Machine-learning estimates, not calculations

With estimated r2SCAN+rVV10, we obtain for P63/mmc Sr(10-10) on F-43m BN(100) (remark: this method failed a lab check: work of separation) a work of separation (WoS) of 2.8 J m-2. Calculations on P-6m2 WC(10-10) on Pnma SrHfO3(001) with estimated r2SCAN+rVV10 (remark: this method failed a lab check: work of separation) yield a work of separation (WoS) of 1.7 J m-2. Calculations on P-3m1 TiSe2(0001) on R-3m KHoS2(0001) with estimated r2SCAN+rVV10 (remark: this method failed a lab check: work of separation) yield a work of separation (WoS) of 0.3 J m-2. Calculations on R-3c Ni3C(10-14) on Im-3m Ta(100) with estimated r2SCAN+rVV10 yield a work of separation (WoS) of 5.4 J m-2. Calculations on hexagonal Ta2AlC(0001)/C15 ZrW2(111) with estimated r2SCAN+rVV10 yield a work of separation (WoS) of 6.7 J m-2. Calculations on tetragonal HfH2(112)/cubic Ag2O(100) with estimated r2SCAN+rVV10 (remark: this method failed a lab check: work of separation) yield a work of separation (WoS) of 4 J m-2. Calculations on monoclinic CuAl(001)/cubic YP(100) with estimated r2SCAN+rVV10 yield a work of separation (WoS) of 1.8 J m-2. Calculations on tetragonal Ti4O5(001)/cubic MgSe2(100) with estimated r2SCAN+rVV10 (remark: this method failed a lab check: work of separation) yield a work of separation (WoS) of 1.3 J m-2. Calculations on fluorite-type PrH2(111)/tetragonal TlInSe2(100) with estimated r2SCAN+rVV10 (remark: this method failed a lab check: work of separation) yield a work of separation (WoS) of 1 J m-2. Calculations on AlB2-type YSi2(10-10)/fcc Pd(111) with estimated r2SCAN+rVV10 yield a work of separation (WoS) of 3.9 J m-2. Calculations on Cu(111) on NiSi(210) (MnP structure) with estimated r2SCAN+rVV10 (remark: this method has passed no lab check, and failed one on pairs that react) yield an interfacial cleavage energy of 3.1 J m-2. Calculations on a Pt(001) coating on fluorite-structured CaF2(111) with estimated r2SCAN+rVV10 (remark: this method failed a lab check: a work of adhesion's change between two substrates) yield an interfacial cleavage energy of 0.5 J m-2.